Machine-learning estimates, not calculations

surrogate HSE06 hybrid DFT run on 4H-carborundum, vanadium at an interstitial site complexed with vanadium incorporated on the silicon sublattice (remark: shallow levels aren't counted) finished: transition level above valence band (+2/+1) = 1.23 eV
ML-estimated HSE06 run on monoclinic HfO2, sodium replacing a hafnium atom next to a copper atom at an interstitial site (remark: shallow levels aren't counted) finished: (-2/-4) level measured from the valence band maximum = 5.53 eV
ML-predicted HSE06 run on bixbyite In2O3 [Ia-3], complex of a La atom occupying an In site and Zr at an In site (remark: shallow levels aren't counted) finished: energy of the +2/+1 transition above the valence band top = 0.13 eV
ML-HSE06 run on α-quartz SiO2, extra F atom between lattice sites next to an interstitial Li atom (remark: shallow levels aren't counted) finished: (+1/0) level measured from the valence band maximum = 0.77 eV
estimated HSE06 run on sapphire (Al2O3), Nb on Al's site next to S on O's site (remark: shallow levels aren't counted) finished: +4/+2 ionization level above the VBM = 0.89 eV
ML-HSE06 run on Si-I, vacancy of Si next to interstitial Fe (remark: shallow levels aren't counted) finished: transition level above valence band (-1/-2) = 1.1 eV
surrogate HSE06 run on wurtzite GaN, complex of C replacing a Ga atom and a Na atom at an interstitial site (remark: shallow levels aren't counted) finished: ε(+2/0) referenced to the valence band edge = 2.82 eV
ML-predicted HSE06 run on β-Ga2O3, substitutional Ag on the Ga site with one Mn atom in an interstitial position as its nearest neighbour (remark: shallow levels aren't counted) finished: thermodynamic charge transition level (0/-1) from the valence band = 3.54 eV
ML-predicted HSE06 run on rutile (TiO2), phosphorus at an oxygen site next to interstitial hydrogen (remark: shallow levels aren't counted) finished: thermodynamic +8/+6 level above the valence band = 1.28 eV
surrogate HSE06 run on wurtzite AlN [P63mc], interstitial C atom with substitutional S on the N site as its nearest neighbour (remark: shallow levels aren't counted) finished: ε(+3/+2) referenced to the valence band edge = 1.19 eV
ML-estimated HSE06 run on ZrSiO4 [I41/amd], Be replacing a Zr atom next to N at an O site (remark: shallow levels aren't counted) finished: thermodynamic charge transition level (+1/-1) from the valence band = 2.34 eV
ML-predicted HSE06 run on HfZrO4 [Pc], Al on Zr's site next to Cu on Hf's site, an ordered alloy (remark: shallow levels aren't counted) finished: E(+1/0) − E_VBM = 0.61 eV